ML-r2SCAN predicts that Sr3ON4 (I4/mmm) has a high-frequency dielectric constant of 5.37.
ML-r2SCAN predicts that Ni5Ga2P (Pbam) has a bulk modulus B of 191 GPa.
ML-r2SCAN+rVV10 gives amorphous Ge58Se29Fe13 (remark: a learned potential made the glass) a mass density of 5.13 g/cm³.
ML-r2SCAN+rVV10 predicts that Zr3SnH4Br4O4 (P21) has a ΔEf of -1.91 eV per atom.
ML-r2SCAN+rVV10 predicts that Ni(111) on SnO(001) (litharge structure) (remark: this method failed a lab check) has a W_sep of 1.75 J/m².
ML-r2SCAN+rVV10 gives I4/mcm W2B(101) on I4/mmm Bi2O2Se(103) (remark: this method failed a lab check) a W_sep of 2.53 J/m².
ML-HSE06 gives Y2CdVO6 (P21/c) a predicted electronic band gap of 2.81 eV.
ML-HSE06 gives cadmium chloride (I41/acd) a predicted electronic band gap of 4.65 eV.
ML-r2SCAN predicts that Zr3Ga2Si3P2O20 (P-1) has a predicted electronic band gap of 4.80 eV.
ML-HSE06 predicts that Al3Se2SF3 (P2/c) has a high-frequency dielectric constant of 3.76.
an ML model of a dielectric-dependent hybrid+SOC predicts that the interface of lead titanate with silver niobate, coherently strained to (001)-oriented K0.5Ag0.5Nb0.75Sb0.25O3 (remark: this method failed a lab check) has a valence-band edge of the first layer above that of the second layer of 0.29 eV.
ML-r2SCAN+rVV10 gives InGaBi6S12 (Cmc21) (at 300 K) an isotopically pure lattice thermal conductivity of 0.76 W/m·K.